Machine-learning estimates, not calculations

[surrogate HSE06] wurtzite AlN [P63mc], extra, interstitial Ni atom beside a vacancy on the N site (remark: shallow levels aren't counted): ε(+1/0) measured down from the conduction band edge = 1.8 eV